monoclinic CuMg<sub>7</sub>Sb<sub>23</sub>InS<sub>32</sub> (Cm, no. 8) by ML-HSEsol => predicted VBM–CBM gap 0.51 eV
orthorhombic Hf<sub>4</sub>ZnN<sub>2</sub> (Cmcm, no. 63) by ML-r²SCAN+rVV10 => E<sub>form</sub> -1.30 eV atom⁻¹
(101) monoclinic NaGeS<sub>4</sub> surface (P2, no. 3) by ML-r²SCAN+rVV10 => surface energy σ 0.27 J m⁻²
hexagonal La<sub>29</sub>Mg<sub>2</sub>In<sub>2</sub>CuSi (P-6m2, no. 187) by ML-r²SCAN => predicted VBM–CBM gap 0.00 eV
Cu<sub>3</sub>Au (111) coating on polar orthorhombic hafnia-structured ZrO<sub>2</sub> (110) by ML-r²SCAN+rVV10 with HSE06 band edges => n-type Schottky barrier height 2.34 eV
monoclinic Th<sub>2</sub>Sc<sub>8</sub>Si<sub>2</sub>Se<sub>3</sub>S<sub>4</sub> (P2<sub>1</sub>/m, no. 11) by ML-r²SCAN => plasma frequency 2.96 eV
Ag48HgS23 (Amm2), S vacancy, in the growth that favours it most by ML-r²SCAN+rVV10 with HSE06 band edges (remark: further charges may be stable) => E<sub>form</sub> (E<sub>F</sub> at midgap) 1.08 eV
trigonal Ba<sub>3</sub>Hf<sub>12</sub>Ti<sub>3</sub>N<sub>17</sub> (P-3m1, no. 164) by ML-r²SCAN => predicted VBM–CBM gap 0.00 eV